compound  space group  functional  gap slope with pressure [meV/GPa]
KBaP3O9  #2  ML-r2SCAN+rVV10  96
CaNiV(P2O7)2  #1  ML-r2SCAN+U  -1
CaPbPtS3  #11  ML-r²SCAN  -13
Sr4ZrN4  #2  ML-r²SCAN  30
CsCr(CO3)2  R-3  ML-r²SCAN  45
Ba5GeTe6  #12  ML-r2SCAN+rVV10  -79
Ba2GeSiP4  #36  ML-r²SCAN  -29
ScMoTaO6  P42nm  ML-r2SCAN+U  -3
K3VO3Se  P21/m  ML-r²SCAN  20
C7H4AgNO2S2  P21/c  ML-r2SCAN+rVV10  -98
BaAl10Te3C3S7  Fmmm  ML-r²SCAN  -30
In3Si7SbSe17  P4/nmm  ML-r²SCAN  -50
copper bismuth oxide (Bi2CuO4)  #108  ML-r²SCAN  -14
C24H32CuV4O6  #2  ML-r2SCAN+rVV10  -2
Sr3MnNb2O9  #164  ML-r2SCAN+U  -63
CsBa4Cr2C6N  C2/c  ML-r²SCAN  -2
KLiAc2Mo4O16  #15  ML-r²SCAN  -30
CsScSiS4  #19  ML-r2SCAN+rVV10  -12
Y2MnScS6  #14  ML-r²SCAN  -15
MgB2C2  Pnnm  ML-r²SCAN  -3
Zn4P6N12Se  #217  ML-r²SCAN  50
Eu2SnB2O8  #60  ML-r²SCAN  13
Mg2CdFe3N3O3  #18  ML-r²SCAN  -8
BaIr2F8  #12  ML-r2SCAN+U  18